Surrogate-model predictions for real and hypothetical materials (not first-principles results)

| crystal | theory | remark | electron Schottky barrier [eV] |
|---|---|---|---|
| Sc5Sn3 contact on ZnSe(001) | ML-r2SCAN with HSE06 band edges | this method failed a lab check | 0.6 |